| compound | space group | functional | result |
|---|---|---|---|
| BaAcLiTeSe₂ | Cmcm | ML-hybrid DFT (HSE06) | electronic contribution to the dielectric constant 5.4 |
| KZnP₃O₉ | R3 | ML-hybrid DFT (HSE06) | electronic contribution to the dielectric constant 2.4 |
| Lu₂Sb₃P₃O₁₈ | C2/c | ML-DFT (r2SCAN) | electronic contribution to the dielectric constant 3.2 |
| RaCaZnAsP | Cmc21 | ML-DFT (r2SCAN) | electronic contribution to the dielectric constant 9 |
| ScAl₃N₄ | I-4 | ML-DFT (r2SCAN) | electronic contribution to the dielectric constant 4.8 |
| RbLaZnTe3 | Cmcm | ML-r²SCAN and r²SCAN+rVV10 | electronic contribution to the dielectric constant 6.0 |
| AgScHfO₄ | Pmc2₁ | ML-DFT (r2SCAN) | electronic contribution to the dielectric constant 4.7 |
| MgWO4 | F-43m | ML-DFT (r2SCAN) | electronic contribution to the dielectric constant 2.1 |
| TlBF4 | Pnma | ML-DFT (r2SCAN) | electronic contribution to the dielectric constant 2.4 |
| InRuO₄ | P6₃/mmc | ML-hybrid DFT (HSE06) | electronic contribution to the dielectric constant 6.8 |
| K₆Na₁₀H₃Ru₂Cl₃O₁₁ | Pm | ML-DFT (r2SCAN) | electronic contribution to the dielectric constant 2.9 |
| Ca3WO6 | Fm-3m | ML-DFT (r2SCAN) | high-frequency dielectric constant ε∞ (r2SCAN) 3.9 |